{"formula": "Cr3Si/O-terminated diamond(110)", "xc": "ML-r2SCAN with HSE06 band edges", "remark": "this method failed a lab check", "n-type Schottky barrier [eV]": 3.09}
{"formula": "V2AlC/Ge(111)", "xc": "ML-DFT-r2SCAN", "interfacial energy γ [J/m2]": 0.60}
{"formula": "amorphous As5Se92Ge3", "xc": "ML-r2SCAN+rVV10", "remark": "a learned potential made the glass", "mass density (ρ) [g cm⁻³]": 4.20}
{"formula": "TiBeTl2Sn2F12", "sg": "P1", "xc": "ML-DFT-r2SCAN", "predicted band gap [eV]": 3.08}
{"formula": "amorphous Ta40Si35Y25 oxynitride with 33% N", "xc": "ML-DFT-r2SCAN", "remark": "a learned potential made the glass", "predicted electronic band gap taking tail states into account [eV]": 2.80}
{"formula": "Be7Al2SiB2O15", "sg": "R3m, No. 160", "xc": "ML-DFT-r2SCAN", "αV/3 at room temperature [ppm/K]": 3.3}
{"formula": "PbSnTe2 (lead tin telluride)", "sg": "R3m, No. 160", "case": "Bi atom occupying a Pb lattice site (Bi_Pb), growth conditions giving the lowest defect formation energy", "xc": "ML-r2SCAN+rVV10 with HSE06 band edges", "remark": "further charges may be stable", "formation energy ΔEf with the Fermi level at the center of the bandgap [eV]": 0.26}
{"formula": "FePdPt2O6 (iron palladium platinum oxide)", "sg": "Cmmm, No. 65", "xc": "ML-r2SCAN+U and HSE06", "static relative permittivity": 11.6}
{"formula": "Tb10In3Sb3 (terbium indium antimonide)", "sg": "P-62m, No. 189", "xc": "ML-r2SCAN+rVV10", "bare plasma frequency ωpl [eV]": 1.71}
{"formula": "VP/GaSb(001)", "xc": "ML-DFT-r2SCAN", "interfacial energy γ [J/m2]": 1.51}
{"formula": "Y3Al3Si", "sg": "Imm2", "case": "(031) surface", "xc": "ML-DFT-r2SCAN", "surface energy γ [J/m2]": 1.24}
{"formula": "C13H10Br5NO", "sg": "P-1", "xc": "ML-r2SCAN+rVV10", "average electron effective mass [m₀]": 5.4}
{"formula": "Be(0001) on a Ba2ZnAs2(010) substrate", "xc": "ML-r2SCAN+rVV10 with HSE06 band edges", "remark": "this method failed a lab check", "n-type Schottky barrier [eV]": 0.64}
{"formula": "Ga2TiO4 (gallium titanium oxide)", "sg": "I4_1/amd, No. 141", "xc": "ML-r2SCAN+U", "average electron effective mass [m₀]": 0.88}
{"formula": "Mg3WN4 (magnesium tungsten nitride)", "sg": "Pmn2_1, No. 31", "case": "Fe atom occupying a Mg lattice site (Fe_Mg)", "xc": "ML-r2SCAN with HSE06 band edges", "remark": "further charges may be stable", "charge-state transition level (0/-) referenced to the VBM [eV]": 4.18}
{"formula": "KY4GaSi2 (potassium yttrium gallium silicide)", "sg": "I4/mcm, No. 140", "xc": "ML-DFT-r2SCAN", "G-modulus [GPa]": 28.8}
{"formula": "KB4CN3", "sg": "P6_3/mmc, No. 194", "xc": "ML-DFT-r2SCAN", "r2SCAN electronic dielectric constant": 4.70}
{"formula": "PtGe(001) on a ZnSe(110) substrate", "xc": "ML-r2SCAN+rVV10 with HSE06 band edges", "remark": "this method failed a lab check", "n-type Schottky barrier [eV]": 1.10}
{"formula": "intermetallic BaSr4Zn", "sg": "P4/mmm, No. 123", "xc": "ML-DFT-r2SCAN", "bulk modulus B0 [GPa]": 13.6}
{"formula": "GdO2 (gadolinium oxide)", "sg": "C2/m, No. 12", "case": "(001) slab, from the bulk band edges", "xc": "ML-DFT-r2SCAN", "ionization potential (IP) [eV]": 5.76}
{"formula": "a-Zn21.6Si9.7B6.8La4.2O57.6", "xc": "ML-r2SCAN with HSE06's shift", "remark": "a learned potential made the glass; this method failed a lab check", "predicted optical gap E_opt from Tauc extrapolation [eV]": 4.36}
{"formula": "BaCuIrO5 (barium copper iridium oxide)", "sg": "C2/c, No. 15", "case": "H at an interstitial site (H_i), growth conditions giving the lowest defect formation energy", "xc": "ML-r2SCAN with HSE06 band edges", "remark": "further charges may be stable", "formation energy ΔEf with the Fermi level at the center of the bandgap [eV]": -0.06}
{"formula": "amorphous germanium-antimony-selenium (13 at.% Ge, 13 at.% Sb and 74 at.% Se)", "xc": "an ML model of a learned potential", "mass density (ρ) [g cm⁻³]": 4.44}
{"formula": "BiSrVO5 (bismuth strontium vanadium oxide)", "sg": "P2_1/c, No. 14", "xc": "ML-DFT-r2SCAN", "effective mass (holes) [m₀]": 4.3}
{"formula": "ThZn2", "sg": "Cmmm", "case": "(131) surface", "xc": "ML-DFT-PBEsol", "electron work function [eV]": 3.57}
{"formula": "1L-SnS2/Td-MoTe2 interface", "xc": "ML-r2SCAN+rVV10 with HSE06 band edges", "remark": "this method failed a lab check", "n-type Schottky barrier [eV]": 0.27}
{"formula": "amorphous hafnium-tellurium-selenium (13 at.% Hf, 14 at.% Te and 73 at.% Se)", "xc": "ML-r2SCAN+rVV10", "remark": "a learned potential made the glass", "energy of formation [eV per atom]": -0.33}
{"formula": "monolayer Bi2Te3 on Mg(10-10)", "xc": "ML-r2SCAN+rVV10", "unrelaxed W_sep [J/m2]": 0.75}
{"formula": "CuB2PSe2", "sg": "I-4m2, No. 119", "xc": "ML-DFT-r2SCAN", "effective mass (holes) [m₀]": 0.45}
{"formula": "GdTi3N4 (gadolinium titanium nitride)", "sg": "Cmmm, No. 65", "xc": "ML-DFT-PBEsol", "bulk resistivity at room temperature [micro-ohm cm]": 26.3}
{"formula": "La2Be3As2P2", "sg": "C2/m, No. 12", "xc": "ML-DFT-r2SCAN", "bulk modulus B0 [GPa]": 76}
{"formula": "TmRu2Ge2 (thulium ruthenium germanide)", "sg": "I4/mmm, No. 139", "case": "(001) slab", "xc": "ML-DFT-r2SCAN", "surface energy γ [J/m2]": 1.26}